Machine-learning estimates, not calculations

{"compound": "Ru(10-11) on a Li3P(0001) substrate", "method": "ML-estimated r²SCAN+rVV10", "remark": "this method failed a lab check: work of separation", "interface separation energy [J m⁻²]": 1.98}
{"compound": "ZnSnSb2(110) on a ThNiSn(110) substrate", "method": "ML-estimated r²SCAN+rVV10", "interface separation energy [J m⁻²]": 1.86}
{"compound": "P42/mbc SeO2(100) on Fddd RuGa2(010)", "method": "ML-estimated r²SCAN+rVV10", "interface separation energy [J m⁻²]": 0.83}
{"compound": "RhSi(100) on an Er(10-11) substrate", "method": "ML-estimated r²SCAN+rVV10", "interface separation energy [J m⁻²]": 3.6}
{"compound": "P42/mnm RuO2(110) on F-43m ZnTe(100)", "method": "ML-estimated r²SCAN+rVV10", "remark": "this method failed a lab check: work of separation", "interface separation energy [J m⁻²]": 0.97}
{"compound": "Pm-3m MgAu(100) on Pm-3m ZrRu(110)", "method": "ML-estimated r²SCAN+rVV10", "interface separation energy [J m⁻²]": 2.93}
{"compound": "FeAl6(001) on a WC(10-11) substrate", "method": "ML-estimated r²SCAN+rVV10", "interface separation energy [J m⁻²]": 3.7}
{"compound": "Im-3m Ta(110) on R-3 Pd20Te7(01-12)", "method": "ML-estimated r²SCAN+rVV10", "interface separation energy [J m⁻²]": 4.05}
{"compound": "Imm2 Cu2SnTe3(101) on P63/mmc Pr(0001)", "method": "ML-estimated r²SCAN+rVV10", "interface separation energy [J m⁻²]": 1.92}
{"compound": "Nb6C5(021) on a Na(100) substrate", "method": "ML-estimated r²SCAN+rVV10", "interface separation energy [J m⁻²]": 1.3}
{"compound": "LaCuO2(01-12) on a BaH2(100) substrate", "method": "ML-estimated r²SCAN+rVV10", "interface separation energy [J m⁻²]": 0.89}
{"compound": "TiSe(10-10) on an YPtSb(100) substrate", "method": "ML-estimated r²SCAN+rVV10", "remark": "this method failed a lab check: work of separation", "interface separation energy [J m⁻²]": 1.64}